Machine-learning estimates, not calculations

ML-r2SCAN+rVV10 predicts that CrB (010) [Cmcm]/Hf₂Si (001) [I4/mcm] has a work of separation of 5.59 J/m2.

ML-r2SCAN+rVV10 predicts that AlSb (110) [F4̄3m]/AgAlTe₂ (101) [I4̄2d] has a work of separation of 0.64 J/m2.

ML-r2SCAN+rVV10 gives I-42d CaGeN2(001) on Cmc21 HfGeTe4(010) a work of separation of 0.66 J/m2.

ML-r2SCAN+rVV10 predicts that AlTi₄N₃ (0001) [P6₃/mmc]/InS (010) [Pnnm] (remark: this method failed a lab check: work of separation) has a work of separation of 3.86 J/m2.

ML-r2SCAN+rVV10 predicts that Ag (100) [Fm3̄m]/Pt₂Si₃ (101̄0) [P6₃/mmc] has a work of separation of 2 J/m2.

ML-r2SCAN+rVV10 gives Sr (0001) [P6₃/mmc]/HoHg (111) [Pm3̄m] a work of separation of 1.52 J/m2.

ML-r2SCAN+rVV10 predicts that P63mc KSnAs(10-10) on P63/mmc SrCuAs(10-10) has a work of separation of 0.84 J/m2.

ML-r2SCAN+rVV10 gives SiC₂N₄ (100) [Pn3̄m]/ScPdSb (110) [F4̄3m] a work of separation of 1.21 J/m2.